Surrogate-model predictions

formula & theory & work of separation W_sep [J/m^2] \\
\hline
Pm-3m CoGa(110) on Pm-3m LuMg(100) & ML-estimated r2SCAN+rVV10 & 3.2 \\
Im-3m V(100) on P63/mmc Ta2GaC(0001) & ML-estimated r2SCAN+rVV10 & 4.58 \\